Machine-learning estimates, not calculations

formula; symmetry; case; method; remark; transition level above valence band (-1/-2) [eV]
monoclinic ZrO2; P21/c; Al on Zr's site next to W on Zr's site; ML-estimated HSE06; shallow levels aren't counted; 4.97